Estimates for ideal, clean interfaces

Fd-3m LaNi2(100) on P-6m2 WN(0001)
functional: ML-r²SCAN+rVV10
work of separation: 4.13 J/m²

R-3m YOF(01-12)/P6_3/mmc GaSe(0001) stack
functional: ML-r²SCAN+rVV10
work of separation: 0.42 J/m²

Pm-3m NbIr3(110)/P4/mmm FePt(001) stack
functional: ML-r²SCAN+rVV10
work of separation: 5.43 J/m²

P6_3/mmc Hf(0001)/Cmme Pb2OClF(001) stack
functional: ML-r²SCAN+rVV10
remark: this method failed a lab check: work of separation
work of separation: 2.04 J/m²

P6_3/mmc Hf(10-10)/R-3m CsICl2(12-32) stack
functional: ML-r²SCAN+rVV10
remark: this method failed a lab check: work of separation
work of separation: 2.53 J/m²

Pnma Nb2C(100) on R-3 MnTiO3(10-14)
functional: ML-r²SCAN+rVV10
remark: this method failed a lab check: work of separation
work of separation: 2.44 J/m²

Fm-3m Co2FeSi(110)/Pnma Ca3AsN(100) stack
functional: ML-r²SCAN+rVV10
remark: this method failed a lab check: work of separation
work of separation: 1.66 J/m²

Fm-3m Au(111)/Fd-3m ZnFe2O4(110) stack
functional: ML-r²SCAN+rVV10
remark: this method failed a lab check: work of separation
work of separation: 1.06 J/m²